## CaBiRh11 (space group C2/m)
ML-r²SCAN results
reflectance at 550 nm: 72 %

## Sr$_{3}$Fe$_{6}$As$_{4}$Rh$_{3}$ (space group P-3m1)
ML-r²SCAN results
reflectance at 550 nm: 46 %

## In$_{3}$AuSc (space group I4mm)
ML-r²SCAN results
reflectance at 550 nm: 63 %

## Ru$_{2}$CrTa$_{3}$Mg$_{3}$Ba (space group P3m1)
ML-r²SCAN results
reflectance at 550 nm: 53 %

## PtVZr$_{2}$ (space group Pnnm)
ML-r²SCAN results
reflectance at 550 nm: 57 %

## Dy$_{4}$MgS$_{5}$ (space group I4/m)
ML-r2SCAN+rVV10 results
reflectance at 550 nm: 63 %

## TaHf$_{6}$Ge (space group P4/mmm)
ML-r²SCAN results
reflectance at 550 nm: 54 %

## Pd$_{3}$Ta$_{3}$Ge$_{2}$ (space group Immm)
ML-r²SCAN results
reflectance at 550 nm: 54 %

## InPd5Sb3 (space group Cmcm)
ML-r²SCAN results
reflectance at 550 nm: 61 %

## Rh$_{3}$Mn (space group Pm-3m)
ML-r²SCAN results
reflectance at 550 nm: 72 %

## HfMg$_{3}$Er$_{4}$ (space group P4/mmm)
ML-r²SCAN results
reflectance at 550 nm: 54 %

## ScLa$_{3}$Te$_{4}$ (space group Cmmm)
ML-r2SCAN+rVV10 results
reflectance at 550 nm: 16 %

## Al6AgZn (space group C2/m)
ML-r²SCAN results
reflectance at 550 nm: 83 %

## PdLaAs (space group P6$_{3}$/mmc)
ML-r²SCAN results
reflectance at 550 nm: 49 %

## RuY$_{3}$Si$_{2}$ (space group P4/mmm)
ML-r²SCAN results
reflectance at 550 nm: 53 %

## Ir$_{6}$MgGe$_{3}$P (space group P-6m2)
ML-r²SCAN results
reflectance at 550 nm: 48 %

## In$_{4}$Pt$_{3}$Mg$_{2}$ (space group C2/m)
ML-r²SCAN results
reflectance at 550 nm: 61 %

## BiSn$_{2}$Se (space group I4$_{1}$/amd)
ML-r2SCAN+rVV10 results
reflectance at 550 nm: 72 %

## ZrTa2Nb3 (space group P21/m)
ML-r²SCAN results
reflectance at 550 nm: 48 %

## FeBe$_{2}$Si (space group Fm-3m)
ML-r²SCAN results
reflectance at 550 nm: 54 %

## Rh$_{16}$Ti$_{6}$Ge$_{7}$ (space group Fm-3m)
ML-r²SCAN results
reflectance at 550 nm: 58 %

## GaNi$_{6}$Al$_{2}$ (space group C2/m)
ML-r²SCAN results
reflectance at 550 nm: 57 %

## ScSrAgAl (space group F-43m)
ML-r²SCAN results
reflectance at 550 nm: 45 %

## LiPr4Sn8 (space group Pmm2)
ML-r²SCAN results
reflectance at 550 nm: 52 %